A fitted model's guesses for possibly hypothetical materials (not calculations):

When trigonal Sn2ScNaFr2I8Cl6 [P3, trigonal] is calculated with ML-r2SCAN and r2SCAN+rVV10, the high-frequency dielectric constant ε∞ is 3.51.
When rhombohedral NiMn2Ti3P6O24 [R3, rhombohedral] is calculated with ML-DFT-HSE06, the high-frequency dielectric constant ε∞ is 3.30.
When Y4SiSnS10 [P1] is calculated with ML-DFT-r2SCAN, the high-frequency dielectric constant ε∞ is 6.67.
We ran ML-r2SCAN and r2SCAN+rVV10 on hexagonal Rb2Pb3C3O9F2 [P6_3mc, hexagonal] and found that its high-frequency dielectric constant ε∞ is 3.31.
When monoclinic NbTaNa2O4 [Pm, monoclinic] is calculated with ML-DFT-r2SCAN, the ion-clamped dielectric constant (r²SCAN) is 7.52.
We ran ML-r2SCAN+U and HSE06 on monoclinic SnFeMgLaO6 [Pc, monoclinic] and found that its high-frequency dielectric constant ε∞ is 4.31.
When Ca2SnS4 [Pbam] is calculated with ML-DFT-HSE06, the high-frequency dielectric constant ε∞ is 5.65.
We ran ML-DFT-HSE06 on orthorhombic SmPrS3 [Pnma, orthorhombic] and found that its high-frequency dielectric constant ε∞ is 6.84.
We ran ML-DFT-HSE06 on monoclinic Cs3HSe2O8 [C2/c, monoclinic] and found that its high-frequency dielectric constant ε∞ is 2.45.
When monoclinic C11H16N2O4S [P2_1, monoclinic] is calculated with ML-r2SCAN and r2SCAN+rVV10, the high-frequency dielectric constant ε∞ is 2.63.
When Zn2GeSiAs4 [I-4] is calculated with ML-DFT-HSE06, the high-frequency dielectric constant ε∞ is 11.1.
We ran ML-DFT-r2SCAN on Rb3Na3Al2Sb4 [Fd-3m] and found that its ion-clamped dielectric constant (r²SCAN) is 6.85.
We ran ML-DFT-r2SCAN on Na4SnS4 [P-421c] and found that its high-frequency dielectric constant ε∞ is 3.78.
We ran ML-r2SCANh on tetragonal Cd3SrGe4O12 [I4mm, tetragonal] and found that its high-frequency dielectric constant ε∞ is 3.95.
We ran ML-DFT-HSE06 on orthorhombic SrGe6N8 [Imm2, orthorhombic] and found that its high-frequency dielectric constant ε∞ is 4.77.
When orthorhombic Ir2CsFr3F12 [C222, orthorhombic] is calculated with ML-DFT-HSE06, the high-frequency dielectric constant ε∞ is 2.28.
When triclinic Mo2Co2Ga3Cs4N10 [P-1, triclinic] is calculated with ML-DFT-r2SCAN, the high-frequency dielectric constant ε∞ is 6.38.
We ran ML-DFT-r2SCAN on orthorhombic As3S4Cl [Cmm2, orthorhombic] and found that its high-frequency dielectric constant ε∞ is 5.56.
When orthorhombic Co2Zn5V3Tl10O30 [Fmm2, orthorhombic] is calculated with ML-DFT-HSE06, the high-frequency dielectric constant ε∞ is 5.42.
We ran ML-DFT-r2SCAN on trigonal Sn2Ti5Zr3O20 [P3, trigonal] and found that its ion-clamped dielectric constant (r²SCAN) is 5.47.
We ran ML-r2SCAN and HSE06 on orthorhombic KHgO3C3N3 [Pnma, orthorhombic] and found that its high-frequency dielectric constant ε∞ is 2.55.
When monoclinic HfPt2S6 [C2/m, monoclinic] is calculated with ML-DFT-HSE06, the high-frequency dielectric constant ε∞ is 8.9.
When SrAs2S4 [P1] is calculated with ML-DFT-HSE06, the high-frequency dielectric constant ε∞ is 6.19.
We ran ML-DFT-HSE06 on orthorhombic MoTa2Y6Ca2O19 [Pmm2, orthorhombic] and found that its high-frequency dielectric constant ε∞ is 4.06.
We ran ML-DFT-HSE06 on orthorhombic AgMgTmAs2 [Pnma, orthorhombic] and found that its high-frequency dielectric constant ε∞ is 12.0.
When orthorhombic AlInHgO4 [Imma, orthorhombic] is calculated with ML-r2SCANh, the high-frequency dielectric constant ε∞ is 4.26.
We ran ML-r2SCAN and r2SCAN+rVV10 on Ge2As2S7 [Pna21] and found that its high-frequency dielectric constant ε∞ is 5.13.
When trigonal ThCs2Br6 [P-3m1, trigonal] is calculated with ML-DFT-HSE06, the high-frequency dielectric constant ε∞ is 3.11.
When orthorhombic AlLi3Na2H8 [Cmmm, orthorhombic] is calculated with ML-DFT-r2SCAN, the high-frequency dielectric constant ε∞ is 3.12.
We ran ML-DFT-r2SCAN on monoclinic Sc2Mg3Te6 [C2, monoclinic] and found that its ion-clamped dielectric constant (r²SCAN) is 7.87.
We ran ML-DFT-HSE06 on rhombohedral GaSm3O6 [R-3m, rhombohedral] and found that its high-frequency dielectric constant ε∞ is 3.90.
When Ba2Pd3O8 [R-3m] is calculated with ML-DFT-r2SCAN, the high-frequency dielectric constant ε∞ is 6.36.